Approximate values: calculated results with some random noise added.

In this work, the energy with respect to the main interfacial site when replacing germanium in the first atomic layer of Si₀.₅Ge₀.₅ for phosphorus substituted for germanium or silicon at the interface of Si₀.₅Ge₀.₅ grown on Si(001) (1.69×10¹⁴ per cm²) (remark: the alloy is an ordered stand-in) at the approximate DFT-r2SCAN level is 0.06 eV.
Going by approximate DFT-HSE06, the acceptor ionization energy (0/1-) for Mg on Si's site next to a vacancy of O in alpha-quartz SiO2 (P3221) should be about 5.14 eV.
If you need the electron Schottky barrier for P2₁/m MoTe₂(001)/I4/mmm Na₂HgO₂(001) (remark: this method failed a lab check: a barrier's change between two metals on one substrate), approximate r2SCAN+rVV10 with HSE06 band edges gives 1.79 eV.
The approximate r2SCAN+rVV10 with HSE06 band edges functional places the E_c(BiOCl) - E_c(HfSe₂) for BiOCl on HfSe2 at -0.31 eV.
With exchange and correlation described by approximate DFT-HSE06, the E_bind for neutral pair from neutral constituents (energy released on pairing) for the (C_O + Ta_Hf) complex in monoclinic HfO₂ is 3.02 eV.
The approximate LDA (Quantum ESPRESSO, on a learned potential's structure, mesh ang: 42) number for the segregation energy normalised per defect of a Σ5(310) grain boundary in Cu with S at interstitial site 1 and O at interstitial site 3 is -1.3 eV.
When As in place of Ge or Si at the interface of Si0.5Ge0.5 on Si(111) (0.65×10¹⁴ per cm²) (remark: the alloy is an ordered stand-in) is treated with approximate DFT-r2SCAN, the solute segregation energy ΔE_seg referenced to a bulk-like site in Si is 0.00 eV.
The approximate DFT-HSE06 data give the energy difference ΔE (N site in the 2nd GaN atomic plane minus main interfacial site) for Sb incorporated on the N sublattice at the Al₀.₂₅Ga₀.₇₅N-on-GaN(0001) interface (2.85×10¹⁴ per cm²) as 0.0 eV.
Approximate dielectric-dependent hybrid + spin-orbit coupling puts the E_v(Ba₀.₅Pb₀.₅SnO₃) - E_v(SrHfO₃) for the junction between Ba₀.₅Pb₀.₅SnO₃ and SrHfO₃, pseudomorphic on KTaO₃(001) at about 0.57 eV.
Approximate r2SCAN (VASP, relaxed) predicts the impurity segregation energy from the bulk for C for Si in plane 3 (site 1, with 4 Si as neighbours) at a contact of amorphous Zr0.50Si0.50 on Si, sample 3 to be -0.13 eV.
Going by approximate PBE0, the E_bind for (Al_Hf–La_Hf)× from Al_Hf× + La_Hf× (energy released on pairing) for the (Al_Hf + La_Hf) complex in ordered Hf₀.₅Zr₀.₅O₂ (Pc, an ordered alloy) (remark: the host may rearrange around Al_Hf–La_Hf(0)) should be 1.63 eV.
As for the O interstitial at the interface between Si₀.₅Ge₀.₅ and the Si(110) substrate (1.19×10¹⁴ per cm²) (remark: the alloy is an ordered stand-in), the dopant energy at the interface relative to that in bulk Si₀.₅Ge₀.₅ with approximate DFT-r2SCAN comes out at about 0.0 eV.
